# Properties predicted by machine learning for materials that may not exist (not first-principles results)

According to ML-r2SCAN+rVV10, the (021) surface of La2PbGe2 (Cmmm) has a surface energy per unit area of 0.91 J m⁻².

According to ML-r2SCAN with hybrid band edges, a-Ta0.7Si0.3O2.35/3C-SiC (remark: a learned potential made the glass; this method failed a lab check) has a conduction band offset (CBO, Ta0.7Si0.3O2.35 relative to 3C-SiC) of 1.59 eV.

According to ML-r2SCAN+rVV10, a (001) slab of nickel titanium thorium nitride Ni2TiTh4N7 (Immm) has a work function of 2.25 eV.

According to ML-r²SCAN, LiAl3As2Te2 (P-4m2) (remark: without LO-TO splitting) has a highest Γ-point phonon frequency of 411 cm⁻¹.

According to ML-r2SCAN+rVV10 with HSE06 band edges, Ti3AlC2 (0001) (P63/mmc)/CaAl4O7 (100) (C2/c) (remark: this method failed a lab check) has an n-type Schottky barrier of 0.81 eV.

At the ML-r²SCAN level, a (111) slab of potassium sodium gallium telluride K2Na3Ga5Te10 (F-43m) shows a surface energy per unit area of 0.22 J m⁻².

According to ML-r2SCAN with HSE06 band edges, Mg on Cu's site in Cu2BeSnS4 (I-42m) (in the growth that favours it most) (remark: further charges may be stable) has a defect formation enthalpy with the Fermi energy at midgap of 0.64 eV.

According to ML-r2SCAN+rVV10, amorphous TeAlBOxNy (Te:Al:B = 41:32:27, O:N = 77:23) (remark: a learned potential made the glass) has a ΔE_form of -1.80 eV per atom.

At the ML-r2SCAN and r2SCAN+rVV10 level, Sr3WO6 (tristrontium tungstate) (C2/c) shows a static dielectric constant κ of 17.1.

At the ML-r2SCAN+rVV10 level, amorphous Al0.71Ta0.23La0.06O1.73 (remark: a learned potential made the glass) shows a ΔE_form of -3.21 eV per atom.

According to ML-r2SCAN with HSE06's shift, amorphous SiAlYOxNy (Si:Al:Y = 68:24:8, O:N = 78:22) (remark: a learned potential made the glass; this method failed a lab check) has an estimated Tauc optical gap of 5.49 eV.

According to ML-r2SCAN+rVV10, V_Y (q = 0) in intermetallic YNi3Ga4 (P4/mmm) (Y-rich chemical potentials) has a defect formation enthalpy ΔHf of 3.95 eV.

According to ML-HSE06, amorphous Si87Ti13 oxide (remark: a learned potential made the glass) has an estimated band gap including tail states of 5.35 eV.

At the ML-r2SCAN and r2SCAN+rVV10 level, the zinc manganese sulfide ZnMnS2 (P3m1) shows a clamped-ion dielectric permittivity ε(∞) of 5.50.

According to ML-r2SCAN+U, a (110) slab of cobalt tantalum oxide Co3Ta2O8 (I41/a) has an ionization potential of 6.04 eV.

At the ML-r2SCAN with HSE06 band edges level, H_i in sodium erbium oxide NaErO2 (C2/c) (at the allowed chemical potentials that minimize its formation energy) (remark: further charges may be stable) shows a defect formation enthalpy with the Fermi energy at midgap of 1.30 eV.

At the ML-r²SCAN level, intermetallic RbAl4Zn4Ag4 (101) (Pbcm) shows an Ead of H using r²SCAN of -0.28 eV.

According to ML-HSE06, Li3Cu3AgPb (Fm-3m) has an estimated band gap of 0.00 eV.

According to ML-GW (G0W0@r2SCAN), HoBi2O4Br (P4/mmm) (remark: 4f levels left out) has an estimated band gap of 2.78 eV.

According to ML-r2SCAN+rVV10, Ir (111)/BeAl2O4 (100) (olivine structure) (remark: this method failed a lab check) has a separation work of 1.52 J m⁻².

At the ML-r²SCAN level, Sr3Mg2 (P63/mmc) shows a G-modulus of 8.4 GPa.

At the ML-r2SCAN+rVV10 level, Tl2HgBr2F2 (C2/m) shows a hole mass of 1.41 m_0.

At the ML-HSE06 level, the barium zinc nickel oxide Ba2ZnNiO5 (Pmc21) shows an estimated band gap of 2.22 eV.

According to ML-r²SCAN, a neutral O vacancy in Si5P6O25 (R3) (O-rich) has a defect formation enthalpy ΔHf of 4.26 eV.

At the ML-r²SCAN level, FeSi4Pt2RhAu2 (001) (I4/mmm) shows a surface energy per unit area of 0.84 J m⁻².

According to an ML model of a dielectric-dependent hybrid with spin–orbit coupling, the junction between NaTaO3 and La0.5Bi0.5AlO3 on LaAlO3(001) (remark: this method failed a lab check) has a valence band offset of NaTaO3 with respect to La0.5Bi0.5AlO3 of -0.61 eV.

At the ML-r2SCAN, quasi-harmonic to first order level, ZrSiH (C2/m) shows an αV/3 at 300 K (r2SCAN) of 8.2 ppm/K.

At the ML-r²SCAN level, amorphous GaScTiOxNy (Ga:Sc:Ti = 73:20:7, O:N = 63:37) (remark: a learned potential made the glass) shows an energy of formation per atom of -1.91 eV per atom.

At the ML-r²SCAN level, intermetallic CaY5Al3 (R-3m) shows an ωp of 2.06 eV.

According to ML-r2SCAN+rVV10, amorphous Ge0.35Te0.34S0.31 (remark: a learned potential made the glass) has a ρ of 4.33 g/cm3.

According to ML-r2SCAN+rVV10, amorphous SiBHfOxNy (Si:B:Hf = 79:12:9, O:N = 44:56) (remark: a learned potential made the glass) has a ΔE_form of -1.84 eV per atom.

According to ML-r²SCAN, In(TeO4)H (C2/c) has a hole mass of 3.3 m_0.